# Estimates from a network trained on simulations

Formula	Space group	System	Theory	Energy to exchange two nearby atoms [eV]
orthorhombic Ba₂LaNi₃O₉	Cmmm, no. 65	one barium and one lanthanum atom with their lattice sites swapped, charge: 0	ML-r2SCAN+U	0.74